Surrogate-model predictions

ML-estimated hybrid DFT (HSE06) predicts that As on Hf's site next to Zr on Hf's site in monoclinic HfO2 (P21/c) has a binding energy of the complex ((As_Hf–Zr_Hf)^{•} formed from As_Hf^{•} + Zr_Hf^{×}, energy cost of separating the pair) of 0.04 eV. ML-hybrid DFT (HSE06) predicts that a substitutional S impurity at the O site neighboring a substitutional P impurity at the Si site (SO–PSi) in α-quartz SiO2 (P3221) has a binding energy of the complex (EF at the VBM, energy cost of separating the pair) of -1.33 eV. ML-estimated hybrid DFT (HSE06) gives the C interstitial neighboring a substitutional Fe impurity at the Sr site (C_i–Fe_Sr) in antiferrodistortive SrTiO3 a binding energy of the complex ((Fe_Sr–C_i)^{••} formed from Fe_Sr^{×} + C_i^{••}, energy cost of separating the pair) of 1.5 eV. ML-estimated hybrid DFT (HSE06) predicts that a substitutional P impurity at the Ga site neighboring a substitutional Na impurity at the Ga site (PGa–NaGa) in β-Ga2O3 (C2/m) has a binding energy of the complex ((Na_Ga–P_Ga)^{×} formed from Na_Ga′′ + P_Ga^{••}, energy cost of separating the pair) of 1.96 eV. ML-hybrid DFT (HSE06) gives the Na interstitial neighboring a substitutional In impurity at the Zr site (Na_i–In_Zr) in baddeleyite (ZrO2) a binding energy of the complex ((In_Zr–Na_i)^{•} formed from In_Zr^{×} + Na_i^{•}, energy cost of separating the pair) of 0.27 eV. ML-hybrid DFT (HSE06) predicts that a substitutional Zr impurity at the Si site neighboring a substitutional S impurity at the N site (ZrSi–SN) in β-Si3N4 (P63/m) has a binding energy of the complex ((S_N–Zr_Si)^{×} formed from S_N^{•} + Zr_Si′, energy cost of separating the pair) of 1.26 eV. ML-estimated hybrid DFT (HSE06) predicts that the Fe interstitial neighboring a substitutional P impurity at the Se site (Fe_i–P_Se) in zincblende ZnSe (F-43m) has a binding energy of the complex (EF at the VBM, energy cost of separating the pair) of 0.88 eV. ML-predicted hybrid DFT (HSE06) gives a substitutional Ge impurity at the W site neighboring a substitutional Cl impurity at the Se site (GeW–ClSe) in 2H-WSe2 (P63/mmc) a binding energy of the complex ((Cl_Se–Ge_W)^{×} formed from Cl_Se^{•} + Ge_W′, energy cost of separating the pair) of 0.79 eV.